Output of a DFT surrogate for known or invented materials:

[ML-DFT (r2SCAN)] (210) low-temperature Ni3Sn2 surface: surface energy = 1.4 J/m2